Surrogate-model predictions

{"formula": "I4/mmm TiAl3(001) on P-3m1 CaCd2As2(0001)", "xc": "surrogate r2SCAN+rVV10", "remark": "this method failed a lab check: work of separation", "work of separation W_sep [J m-2]": 1.66}
{"formula": "B3 BeTe(110)/C-type Lu2O3(110) interface", "xc": "surrogate r2SCAN+rVV10", "work of separation W_sep [J m-2]": 0.65}
{"formula": "cubic HfN(100)/tetragonal Cu2HgSiTe4(001) interface", "xc": "surrogate r2SCAN+rVV10", "remark": "this method failed a lab check: work of separation", "work of separation W_sep [J m-2]": 1.4}
{"formula": "cubic LaRu2(100)/cubic Laves phase NdPt2(110) interface", "xc": "surrogate r2SCAN+rVV10", "work of separation W_sep [J m-2]": 3.53}
{"formula": "P-3m1 Hf2N2S(01-11) on R-3 CaMgC2O6(10-11)", "xc": "surrogate r2SCAN+rVV10", "work of separation W_sep [J m-2]": 0.43}
{"formula": "cubic Ba3SnO(100)/cubic Laves phase LuIr2(110) interface", "xc": "surrogate r2SCAN+rVV10", "work of separation W_sep [J m-2]": 2.47}
{"formula": "monoclinic Nb2Se3(10-1)/tetragonal NbP(101) interface", "xc": "surrogate r2SCAN+rVV10", "work of separation W_sep [J m-2]": 0.91}
{"formula": "P63/mmc Hf(0001) on P-31m Ta2N(11-2-1)", "xc": "surrogate r2SCAN+rVV10", "work of separation W_sep [J m-2]": 4.96}
{"formula": "cubic GaAs(110)/PbFCl-type LaSF(001) interface", "xc": "surrogate r2SCAN+rVV10", "work of separation W_sep [J m-2]": 0.29}
{"formula": "NaCl-type InTe(110)/tetragonal Pr2O2Te(103) interface", "xc": "surrogate r2SCAN+rVV10", "remark": "this method failed a lab check: work of separation", "work of separation W_sep [J m-2]": 0.69}
{"formula": "face-centered cubic Rh(100)/tetragonal BaTe3(001) interface", "xc": "surrogate r2SCAN+rVV10", "remark": "this method failed a lab check: work of separation", "work of separation W_sep [J m-2]": 2.32}
{"formula": "orthorhombic HfSi(001)/cubic CoAl(110) interface", "xc": "surrogate r2SCAN+rVV10", "work of separation W_sep [J m-2]": 3.06}
{"formula": "orthorhombic Cr3C2(100)/tetragonal AgLaOS(001) interface", "xc": "surrogate r2SCAN+rVV10", "remark": "this method failed a lab check: work of separation", "work of separation W_sep [J m-2]": 2.33}
{"formula": "hexagonal MoP(0001)/CaF2-type NiSi2(110) interface", "xc": "surrogate r2SCAN+rVV10", "work of separation W_sep [J m-2]": 4.35}
{"formula": "tetragonal CuAl2(110)/tetragonal TiAl(110) interface", "xc": "surrogate r2SCAN+rVV10", "work of separation W_sep [J m-2]": 2.82}
{"formula": "CuZn(110) on B-ended AlB2(0001) (aluminium diboride structure)", "xc": "surrogate r2SCAN+rVV10", "remark": "this method has passed no lab check, and failed one on pairs that react", "work of separation W_sep [J m-2]": 2.82}